# Learned estimates of DFT results for possibly hypothetical materials

hexagonal MoTe2(0001)/orthorhombic SrGd2O4(001) interface by ML-r2SCAN+rVV10 => minimum distance across the interface d_min 3.20 Å
AgGaZr5 in P4/mmm by ML-r2SCAN => fraction of daylight transmitted by a 10-nm-thick film 22.9 %
Sc3Au2Ga in P4/mmm by ML-r2SCAN => Pugh's ratio B/G 2.57
K2Sn2Se3 in Pmmn by ML-r2SCAN+rVV10 => predicted lowest direct bandgap 1.38 eV